Approximate values: calculated results with some random noise added.

The approximate DFT-HSE06 number for the (0/-) thermodynamic transition level above the valence band edge of Mg on Al's site next to a vacancy of O in α-Al2O3 (R-3c) is 4.98 eV.
The approximate DFT-HSE06 data give the (3+/0) thermodynamic transition level above the valence band edge for C<sub>N</sub>–In<sub>Ga</sub> in GaN as about 0.66 eV.
The short answer is that the approximate PBE0 (4-/5-) thermodynamic transition level above the valence band edge for Al on Zr's site next to Ta on Hf's site in HfZrO4 (Pc, an ordered alloy) (remark: some electrons of Al_Zr–Ta_Hf(-4) may be the host's own; some electrons of Al_Zr–Ta_Hf(-5) may be the host's own; Al_Zr–Ta_Hf(-5) may not be converged) is about 5.62 eV.
The approximate PBE0 data give the (+/2-) thermodynamic transition level above the valence band edge for C<sub>O</sub>–Hf<sub>Zr</sub> in monoclinic O<sub>2</sub>Zr (P2<sub>1</sub>/c) as about 3.5 eV.
Approximate DFT-HSE06 | Mg<sub>Zn</sub>–Na<sub>Zn</sub> in OZn (remark: a level of Mg_Zn–Na_Zn(0) may be missing) | (0/-) thermodynamic transition level above the valence band edge | about -0.6 eV
Approximate DFT-HSE06 puts the (5+/4+) thermodynamic transition level above the valence band edge for C<sub>O</sub>–Ge<sub>Al</sub> in alpha-Al<sub>2</sub>O<sub>3</sub> (remark: C_O–Ge_Al(+5) may not be converged; C_O–Ge_Al(+4) may not be converged; the host may rearrange around C_O–Ge_Al(+4)) at about 1.04 eV.
The short answer is that the approximate DFT-HSE06 (0/2-) thermodynamic transition level above the valence band edge for Ge on Al's site next to a vacancy of N in wurtzite AlN (P63mc) is about 4.8 eV.
At the approximate DFT-HSE06 level, the (2+/0) thermodynamic transition level above the valence band edge for Ge<sub>Ga</sub>–Ge<sub>Ga</sub> in monoclinic Ga<sub>2</sub>O<sub>3</sub> (remark: at or just beyond a band edge in HSE06) is 4.2 eV.
For As on Ge's site next to a vacancy of Ge in diamond-cubic Ge (Fd-3m), the (-/2-) thermodynamic transition level above the valence band edge at the approximate DFT-r2SCAN level of theory is about 0.5 eV.
When Cl<sub>O</sub>–Si<sub>Al</sub> in alpha-Al<sub>2</sub>O<sub>3</sub> (R-3c) is treated with approximate DFT-r2SCAN, the (0/-) thermodynamic transition level above the valence band edge is 5.9 eV.
For Ta<sub>Hf</sub>–Y<sub>Zr</sub> in monoclinic ordered Hf<sub>0.5</sub>Zr<sub>0.5</sub>O<sub>2</sub> (Pc, ordered arrangement of the alloy atoms) (remark: some electrons of Ta_Hf–Y_Zr(-3) may be the host's own), approximate PBE0 gives the (-/3-) thermodynamic transition level above the valence band edge as about 6.17 eV.
With exchange and correlation described by approximate DFT-r2SCAN, the (+/0) thermodynamic transition level above the valence band edge for Ge on Ga's site next to interstitial N in wurtzite GaN (P63mc) is about 1.2 eV.
Applied to Al<sub>Zn</sub>–Va<sub>O</sub> in OZn, approximate DFT-HSE06 gives the (3+/+) thermodynamic transition level above the valence band edge as 1.72 eV.
Method: approximate DFT-r2SCAN; property: (0/2-) thermodynamic transition level above the valence band edge; structure: Sc<sub>Zr</sub>–Sc<sub>Zr</sub> in m-O<sub>2</sub>Zr; value: 0.91 eV.
